## Ca3LaZn2Ga6Cu4Ni4 (space group P-6m2)
ML-r²SCAN results
daylight through a 10 nm film: 33.4 %

## MgGa3 (space group Pmm2)
ML-r²SCAN results
lowest plasmon: 13.5 eV

## CrYS4F (space group No. 12)
ML-r²SCAN results
universal anisotropy index: 2.75

## In6BeAs4Te4 (space group No. 216)
ML-r2SCAN+rVV10 results
Young's modulus: 62 GPa

## SnMgAs2 (space group No. 122)
ML-r²SCAN results
cohesive energy: 3.08 eV/atom

## CuAgPS4 (space group No. 82)
ML-r²SCAN results
Young's modulus: 31.5 GPa

## La6ZrRu2N9 (space group Immm)
ML-r²SCAN results
largest atomic moment: 0.80 μB

## Pt3Sn (111)/NaTaO3 (010) interface
ML-r2SCAN+rVV10 results
remark: this method failed a lab check
contact angle: 128 degrees